Estimates from a network trained on simulations (not first-principles results)

crystal & space group & functional & remark & result \\
\hline
HfAgIn2 & P4/mmm & ML-DFT-r2SCAN & - & plasma frequency ω_p 4.85 eV \\
interface between Ir (111) and Ti-ended CaTiO3 (010) (orthorhombic perovskite structure) & - & ML-r²SCAN+rVV10 with HSE06 band edges & - & φ_Bn 0.86 eV \\
Sn–SiSn (Sn content 12.5%) heterointerface, coherently strained to (001)-oriented GaAs & - & ML-HSE06 + SOC & this method failed a lab check & ΔE_v (Sn relative to Si0.875Sn0.125) 0.57 eV \\
melt-quenched amorphous Si0.8Al0.2O0.95N0.63 & - & an ML model of a learned potential & - & ρ_mass 2.70 g cm⁻³ \\